These calculated values have been blurred a little, so none is exact

With approximate HSE06, we obtain for O_i-H_i in 4H-silicon carbide a binding energy for p-type limit, E_F = E_v (positive if bound) of 1.46 eV.